Machine-learning estimates, not calculations

Task: estimate the estimated DFT-HSE06 result for the (Fe$_\text{Ga}$ + Si$_\text{Ga}$) complex in β-gallium oxide (#12).
Answer: E$_{bind}$ (energy cost of separating the pair) for Fe$_\text{Ga}$[0] + Si$_\text{Ga}$[+] -> (Fe$_\text{Ga}$-Si$_\text{Ga}$)[+] 0.02 eV